A fitted model's guesses for known or invented materials (not simulated directly).

With ML-r2SCAN+rVV10 with HSE06 band edges, we obtain for a film of LiZnN(110) on RbSmSe2(10-14) (remark: 4f levels left out) a valence offset (film less substrate) of 0.53 eV.
Calculations on a film of CaB2O4(001) on Cu2ZnSnS4(001) with ML-r2SCAN+rVV10 with HSE06 band edges yield a valence offset (film less substrate) of -3.09 eV.
With ML-r2SCAN+rVV10 with HSE06 band edges, we obtain for Fm-3m Na2S(111) on R3m BaTiO3(11-20) a valence offset (film less substrate) of 1.78 eV.
With ML-r2SCAN+rVV10 with HSE06 band edges, we obtain for a film of cubic CuI(110) on RbLuS2(10-14) a valence offset (film less substrate) of 0.82 eV.
Calculations on a film of KI(100) on GeF2(100) with ML-r2SCAN+rVV10 with HSE06 band edges yield a valence offset (film less substrate) of 1.04 eV.
With ML-r2SCAN+rVV10 with HSE06 band edges, we obtain for a film of BiOI(001) on rhombohedral GeTe(11-20) a valence offset (film less substrate) of -2.22 eV.
Calculations on a film of Sc2Si2O7(010) on Mg4Nb2O9(0001) with ML-r2SCAN+rVV10 with HSE06 band edges yield a valence offset (film less substrate) of 0.26 eV.
With ML-r2SCAN+rVV10 with HSE06 band edges, we obtain for Pbcm CaNb2O4(011) on R-3m RbTmO2(10-14), fit 3 (remark: 4f levels left out) a valence offset (film less substrate) of 3.31 eV.
Calculations on a film of CaWO4(101) on Ba2CaWO6(001) with ML-r2SCAN+rVV10 with HSE06 band edges yield a valence offset (film less substrate) of -0.84 eV.
With ML-r2SCAN+rVV10 with HSE06 band edges, we obtain for a film of BiFeO3(11-20) on Cu2ZnSnS4(001) a valence offset (film less substrate) of -1.67 eV.
Calculations on a film of LaGaO3(110) on AlInN2(010) [wurtzite (10-10)] with ML-r2SCAN+rVV10 with HSE06 band edges yield a valence offset (film less substrate) of -1.53 eV.
Calculations on a film of La2Hf2O7(110) on trigonal SiO2(10-10) with ML-r2SCAN+rVV10 with HSE06 band edges yield a valence offset (film less substrate) of 1.55 eV.
Calculations on a film of cubic CdS(100) on BaZrO3(100) with ML-r2SCAN+rVV10 with HSE06 band edges yield a valence offset (film less substrate) of 0.69 eV.
With ML-r2SCAN+rVV10 with HSE06 band edges, we obtain for a film of InN(10-10) on TbPS4(110) [I41/amd] (remark: 4f levels left out) a valence offset (film less substrate) of 0.76 eV.
Calculations on a film of MgV2O6(001) on Te(10-10), coincidence cell 2 with ML-r2SCAN+rVV10 with HSE06 band edges yield a valence offset (film less substrate) of -3.12 eV.
Calculations on Pnnm OsP2(101) on R-3c LaAlO3(11-20) with ML-r2SCAN+rVV10 with HSE06 band edges yield a valence offset (film less substrate) of 3.16 eV.